A fitted model's guesses for materials that may not exist (not simulated directly):

ML-DFT (r2SCAN) run on Al₂S₈Si₂Sr (P2₁/c) finished: highest longitudinal phonon frequency at gamma = 607 cm-1
ML-r2SCAN+rVV10 run on orthorhombic BaTiO₃ (100) deposited on rhombohedral RbHoS₂ (101̄4), lattice match 2 finished: interface dipole = 0.33 eV
ML-r2SCAN shifted to the HSE06 gap run on BaCu₂Sc₆Se₉Te₃ (P2) finished: refractive index at 589 nm (along c) = 3.47
ML-DFT (r2SCAN) run on As₂CuS₆TlZn₂ (I222) finished: hole mass (along c) = 2.86 m_e
ML-r2SCAN+rVV10 and PBEsol+U run on MnSbS2Cl (C2/m) finished: reflectance below the gap = 0.241
ML-hybrid DFT (HSE06) run on Be₃Hg₃Li₃NaS₈ (I4̄2d) finished: predicted least direct gap with spin-orbit coupling = 2.69 eV
ML-DFT (r2SCAN) run on Cs₃O₆Sb₂Y (P3̄m1) finished: hole mass (in the ab plane) = 1.30 m_e
ML-DFT (r2SCAN) run on AlTc₂W (Fm3̄m) finished: reflectance (450 nm) = 55.7 %